## Si(001)/ErAs interface, with Hf segregation
ML-r2SCAN with HSE06 band edges results
remark: this method failed a lab check; 4f levels left out
n-type Schottky barrier: 0.32 eV

## LaGe3 (space group P63/mmc), Ge migration by the vacancy mechanism, path: the easiest
ML-r2SCAN on a learned potential's paths results
Em: 0.28 eV

## amorphous Bi49Ti35Si16 oxynitride with 50% N
ML-r2SCAN+rVV10 results
remark: a learned potential made the glass
mass density: 6.40 g/cm3

## amorphous Hf90Co10 oxide
ML-DFT (r2SCAN) results
remark: a learned potential made the glass
zero-frequency dielectric constant: 19.1